Surrogate-model predictions for known or invented materials (not simulated directly).

Q: What does ML-HSE06 give for a (11-26)-oriented surface of Ba4RuO6 (space group #167) (from the bulk band edges)?
A: The ionization potential (IP) is 2.70 eV.

Task: estimate the ML-r2SCAN result for a (01-1)-oriented surface of NiV2O5 (space group #2) (from the bulk band edges).
Answer: ionization potential (IP) 5.68 eV

Q: What does ML-HSE06 give for a (10-1)-oriented surface of Li3LuCl6 (space group #5) (from the bulk band edges)?
A: The ionization potential (IP) is 8.67 eV.

Q: What does ML-r2SCAN give for a (100)-oriented surface of TiO2 (space group #92) (from the bulk band edges)?
A: The ionization potential (IP) is 7.99 eV.

Task: estimate the ML-r2SCAN+rVV10 result for a (101)-oriented surface of tetragonal BaSnF4 (from the bulk band edges).
Answer: ionization potential (IP) 5.94 eV

Q: What does ML-r2SCAN give for a (010)-oriented surface of ZnSbF7 (space group #74) (from the bulk band edges)?
A: The ionization potential (IP) is 9.81 eV.

Q: What does ML-HSE06 give for a (010)-oriented surface of ScTaO4 (space group #13) (from the bulk band edges)?
A: The ionization potential (IP) is 8.13 eV.

Q: What does ML-r2SCAN give for a (110)-oriented surface of Cd4Al6MoO16 (space group #217) (from the bulk band edges)?
A: The ionization potential (IP) is 7.72 eV.